Within ML-HSE06, the lithium dysprosium selenide LiDySe2 (space group R-3m) is found to have a static ε_r of 19.
the magnesium strontium oxide MgSrO2 (space group R-3m) was studied in ML-r2SCANh, where its static ε_r equals 20.
Within ML-r2SCAN+U and HSE06, the lutetium chromium oxide LuCrO3 (space group Pnma) is found to have a static ε_r of 16.
Within ML-r²SCAN, C26H22N4O10Zn2 (space group P-1) is found to have a static ε_r of 4.4.
Within ML-B3LYP, the actinium gallium nitride AcGaN2 (space group Pmmn) is found to have a static ε_r of 38.
Within ML-r2SCAN and r2SCAN+rVV10, Be2Si2SbAs3 (space group C2) is found to have a static ε_r of 11.
the silver thallium gallium sulfide Ag2TlGaS4 (space group I-4) was studied in ML-r²SCAN, where its static ε_r equals 12.
Within ML-r2SCAN+U and HSE06, the calcium manganese fluoride CaMnF6 (space group P-1) is found to have a static ε_r of 5.9.
the gallium aluminum sulfide GaAlS3 (space group C2/m) was studied in ML-HSE06, where its static ε_r equals 9.
Ca2 Ge3 S8 (space group R-3m) was studied in ML-r²SCAN, where its static ε_r equals 14.
Within ML-r2SCAN and HSE06, O10 Pd5 Sb2 (space group P-1) is found to have a static ε_r of 10.
Ag2 Mn1 Se2 Si1 Te2 (space group P1) was studied in ML-r2SCAN and HSE06, where its static ε_r equals 10.
Within ML-r2SCAN+U and HSE06, Br6 In1 Sb1 Tc1 (space group P42nm) is found to have a static ε_r of 16.
B2 Ga2 O7 Sr1 (space group Cmcm) was studied in ML-r²SCAN, where its static ε_r equals 9.
Within ML-r2SCAN+rVV10, Bi1 S1 Se2 Tl1 Zn1 (space group P63mc) is found to have a static ε_r of 43.
the calcium praseodymium hafnium oxide CaPr2HfO6 (space group P21/c) was studied in ML-r²SCAN, where its static ε_r equals 25.
Be3Ge2C2N6 (space group R-3m) was studied in ML-r2SCAN and HSE06, where its static ε_r equals 8.
Within ML-r2SCAN and HSE06, Ag1 Ca1 O9 Ta1 V1 (space group P-1) is found to have a static ε_r of 17.
the magnesium tantalum nitride Mg2TaN3 (space group C2/c) was studied in ML-r²SCAN, where its static ε_r equals 18.
ordered Mg0.75Zn0.25S (space group Pmn21) was studied in ML-r²SCAN, where its static ε_r equals 7.
Within ML-r²SCAN, the actinium thulium protactinium oxide AcTm3Pa4O16 (space group I41/amd) is found to have a static ε_r of 24.
the gadolinium sulfide Gd2S3 (space group Ia-3) was studied in ML-r²SCAN, where its static ε_r equals 13.
MnGaAlS4 (space group I-4) was studied in ML-r2SCAN, with HSE06's ε∞, where its static ε_r equals 8.
the calcium phosphide Ca3P2 (space group I-42d) was studied in ML-r2SCAN+rVV10, where its static ε_r equals 16.